Machine-learning estimates, not calculations

Crystal, Space group, System, Method, Remark, Result
bixbyite In2O3, Ia-3, Cr interstitial directly beside one Si atom in place of a host O atom, ML-predicted HSE06, -, binding energy associated with Si_O(+6) + Cr_i(+2) → Si_O–Cr_i(+8) -2.51 eV
β-Ga2O3, -, Sn at a site normally held by Ga directly beside the W_Ga substitutional defect, ML-predicted HSE06, -, energy released by the reaction Sn_Ga(+1) + W_Ga(+1) → Sn_Ga–W_Ga(+2) -0.38 eV
4H-SiC, -, nearest-neighbour pair of substitutional Si on the C site and Pd at a site normally held by C, ML-HSE06, -, energy released by the reaction Pd_C(-2) + Si_C(0) → Pd_C–Si_C(-2) 0.09 eV
m-ZrO2, -, pair made of Zr-site Mg and a vanadium interstitial defect, ML-estimated hybrid DFT (HSE06), shallow levels aren't counted, transition level above valence band (+1/0) 2.94 eV
zinc-blende GaAs, -, B_Ga-Na_i pair, ML-predicted HSE06, -, binding energy for B_Ga(0) + Na_i(+1) → B_Ga–Na_i(+1) -0.09 eV
diamond cubic Si, Fd-3m, Ag occupying one Si site in the first coordination shell of Ag at a site normally held by Si, estimated HSE06, -, reaction energy gain for Ag_Si(0) + Ag_Si(+1) → Ag_Si–Ag_Si(+1) 1.63 eV
wurtzite BeO, P63mc, complex of Si at a Be site and a vacant O site, ML-estimated HSE06, shallow levels aren't counted, -2/-3 charge-state transition energy above the VBM 9.14 eV
wurtzite GaN, -, F_N-Be_i pair, ML-estimated HSE06, -, binding energy evaluated at the conduction band's bottom 1.22 eV
hexagonal BN, -, complex of Mg occupying one B site and an empty B lattice site at nearest-neighbour separation, ML-estimated HSE06, -, binding energy (positive if they attract) (Mg_B(-1) + v_B(-1) → Mg_B–v_B(-2)) 1.32 eV
"crystalline InGaZnO4, with Ga and Zn ordered in rows", -, Ca on In's site next to P on In's site, ML-estimated HSE06, -, binding energy (positive if they attract) (Ca_In(-1) + P_In(+2) → Ca_In–P_In(+1)) 0.96 eV
Y2O3, Ia-3, "+1 state of mobile interstitial B, bixbyite", ML-estimated r2SCAN, -, long-range migration barrier 1.5 eV
CdTe, F-43m, "interstitial Hf in charge state +1, zinc-blende", estimated HSE06, -, activation energy for migration 1.22 eV
bixbyite Sc2O3, -, 1NN complex of Si at a site normally held by O with a single Fe atom replacing Sc, estimated HSE06, shallow levels aren't counted, transition level above valence band (-2/-3) 4.36 eV
sinoite (Si2N2O), -, In_Si-Mg_Si complex, surrogate HSE06, -, binding energy (positive if they attract) (Fermi level at the conduction band's bottom) -1.5 eV
anatase TiO2, -, O vacancy paired with the vanadium interstitial, ML-HSE06, -, binding energy (positive if they attract) (v_O(+2) + vanadium_i(0) → v_O–vanadium_i(+2)) 0.34 eV
zinc-blende ZnSe, -, Mo on Zn's site next to N on Se's site, surrogate HSE06, -, binding energy (positive if they attract) (between neutral defects) 2.18 eV